Surrogate-model predictions

Crystal & Space group & Case & Theory & Remark & Transition level above valence band (0/-1) [eV] \\
\hline
HfO$_{2}$ (hafnium dioxide) & Pca2$_{1}$ & interstitial sodium atom neighboring niobium at the hafnium position & surrogate HSE06 hybrid DFT & shallow levels aren't counted & 5.32 \\